formula  symmetry  case  method  remark  charge-state transition level (0/+) referenced to the VBM [eV]
AgScSe2  P-3m1, No. 164  yttrium atom occupying a silver lattice site  ML-r2SCAN with HSE06 band edges  further charges may be stable  1.42
6H-Ba4Ta2O9  P6_3/m, No. 176  nitrogen atom occupying an oxygen lattice site  ML-HSE06 hybrid DFT  further charges may be stable  1.73
RbYS2  R-3m  H on S's site  ML-r2SCAN+rVV10 with HSE06 band edges  further charges may be stable  2.74
Ga2SbP  R3m, No. 160  vacancy on the phosphorus sublattice  ML-DD-RSH-CAM  further charges may be stable  0.17